Learned estimates of DFT results for known or invented materials

## triclinic F4 I2 O2 P10 Sb6 Si16 (space group P-1)
ML-r2SCAN+rVV10 results
conduction-band effective mass: 0.61 m0

## Na6ZnBr8 (space group Fm-3m)
ML-r2SCAN+rVV10 results
conduction-band effective mass: 0.41 m0

## monoclinic F2 O1 V1 (space group P2)
ML-r2SCAN+U+rVV10 results
conduction-band effective mass: 4.3 m0

## tetragonal Br4 Cl2 Cs2 Pd1 (space group I4/mmm)
ML-r2SCAN+rVV10 results
conduction-band effective mass: 0.45 m0

## rhombohedral Ca1 Cr2 Gd4 O10 (space group R-3c)
ML-r2SCAN, without spin-orbit coupling, over all directions results
conduction-band effective mass: 5.0 m0

## Tutton salt Cs2Co(SO4)2·6H2O
ML-r2SCAN results
conduction-band effective mass: 38 m0

## triclinic As1 In8 Sb7 Te8 Zn8 (space group P-1)
ML-r2SCAN+rVV10 results
conduction-band effective mass: 0.076 m0

## Sr2NiZrO6 (space group Fm-3m)
ML-r2SCAN+U results
conduction-band effective mass: 0.54 m0

## monoclinic Ge1 Lu1 Rb1 Se3 (space group P21/m)
ML-r2SCAN+rVV10 results
conduction-band effective mass: 0.39 m0

## monoclinic K3 O8 P2 Tb1 (space group P21/m)
ML-r2SCAN results
conduction-band effective mass: 0.57 m0

## C5H5FeIN6O (space group P21/c)
ML-r2SCAN+rVV10 results
conduction-band effective mass: 10.7 m0

## monoclinic B4 C1 N5 Rb1 Th1 (space group P2)
ML-r2SCAN results
conduction-band effective mass: 0.93 m0

## tetragonal Cr1 Ga1 O6 W1 (space group P42nm)
ML-r2SCAN+U results
conduction-band effective mass: 1.90 m0

## Zn2Pd3O8 (space group C2/m)
ML-r2SCAN+U results
conduction-band effective mass: 1.19 m0

## trigonal Ca1 Ir2 P2 (space group P3221)
ML-r2SCAN+rVV10 results
conduction-band effective mass: 0.77 m0

## orthorhombic Cr1 Ge1 O3 (space group Pnma)
ML-r2SCAN+U results
conduction-band effective mass: 1.25 m0

## orthorhombic Ca1 Hg1 O8 Pu2 (space group Cmmm)
ML-r2SCAN results
conduction-band effective mass: 2.9 m0

## tetragonal Ag2 S4 Si1 Zn1 (space group I-42m)
ML-r2SCAN results
conduction-band effective mass: 0.233 m0

## monoclinic CaU2Si2S10(SH)2·5H2O (space group P21)
ML-r2SCAN results
conduction-band effective mass: 31 m0

## monoclinic F4 O1 Tc1 (space group C2/c)
ML-r2SCAN+rVV10 results
conduction-band effective mass: 15.1 m0

## triclinic As2 S18 Se5 Si4 V9 (space group P-1)
ML-r2SCAN results
conduction-band effective mass: 4.4 m0

## tetragonal Ca1 Co1 Mg30 O32 (space group P4/mmm)
ML-r2SCAN+U results
conduction-band effective mass: 43 m0

## rhombohedral Cr2 O12 S3 (space group R-3c)
ML-r2SCAN+U results
conduction-band effective mass: 7.2 m0

## orthorhombic Al6 Ga1 Lu2 S16 Sb1 (space group Fdd2)
ML-r2SCAN results
conduction-band effective mass: 1.64 m0